* amorphous Y50Si50 oxynitride with 36% N: ML-r²SCAN+rVV10 (remark: a learned potential made the glass) energy of formation ΔEf -2.73 eV per atom
* amorphous Ca69Ga31 oxide: ML-r²SCAN+rVV10 (remark: a learned potential made the glass) energy of formation ΔEf -2.75 eV per atom
* amorphous Y0.84Hf0.16Ox: ML-r²SCAN+rVV10 (remark: a learned potential made the glass) energy of formation ΔEf -3.77 eV per atom
* amorphous Si0.78Y0.12Al0.1Ox: ML-r²SCAN+rVV10 (remark: a learned potential made the glass) energy of formation ΔEf -3.08 eV per atom
* amorphous Mo49B16Ta21Hf14: ML-DFT (r2SCAN) (remark: a learned potential made the glass) energy of formation ΔEf 0.03 eV per atom
* amorphous Pb0.41S0.23Ge0.2Se0.16: ML-r²SCAN+rVV10 (remark: a learned potential made the glass) energy of formation ΔEf -0.29 eV per atom
* amorphous B59In25N16 at 2.681 g/cm³: ML-r²SCAN+rVV10 (remark: a learned potential made the glass) energy of formation ΔEf -0.02 eV per atom
* amorphous In69Zn25Cr6 oxide: ML-r²SCAN+rVV10 (remark: a learned potential made the glass) energy of formation ΔEf -1.80 eV per atom
* amorphous Si0.61Ti0.22La0.17O1.92: ML-r²SCAN+rVV10 (remark: a learned potential made the glass) energy of formation ΔEf -3.18 eV per atom
* amorphous Zn40Ge34Ga26 oxide: ML-r²SCAN+rVV10 (remark: a learned potential made the glass) energy of formation ΔEf -1.76 eV per atom
* amorphous Co0.81Hf0.19: ML-DFT (r2SCAN) (remark: a learned potential made the glass) energy of formation ΔEf -0.05 eV per atom
* amorphous Mg37Na28Zn22Al13 oxide: ML-r²SCAN+rVV10 (remark: a learned potential made the glass) energy of formation ΔEf -2.37 eV per atom